| Crystal | Symmetry | System | Method | Result |
|---|---|---|---|---|
| monoclinic Mg4Mn2Zn3 | P2/m | - | ML-DFT-r2SCAN | T_MFA 625 K |
| Li2S (111) (Fm-3m)/InAs (111)A (F-43m) stack | - | - | ML-r2SCAN+rVV10 | shortest distance across the interface 2.60 angstrom |
| Y3CrS6 | R-3 | - | ML-r2SCAN and HSE06 | infrared intensity IIR of the strongest IR-active phonon 1352 km/mol |
| AgMo2Si6 | C222 | - | ML-DFT-r2SCAN | stiffness matrix element C13 93 GPa |
| orthorhombic MgNiBe3 | Pnma | - | ML-DFT-r2SCAN | interband ε2 at 0.5 eV 84 |
| hexagonal FeReSi | P-62m | - | ML-DFT-r2SCAN | absorption cross section per unit volume of a small sphere in water from 700 to 1350 nm 3.53 μm²/μm³ |
| triclinic SrNb2(P2O7)2 | P-1 | absolute temperature 300 K | ML-r2SCAN+U | heat-capacity-weighted mean anharmonic linewidth relative to frequency (%) 3.23 |
| orthorhombic Eu10SiAsSe5O5 | Fmm2 | - | ML-r2SCAN+rVV10 | ⟨ε2^inter⟩ (800–2500 nm) 3.3 |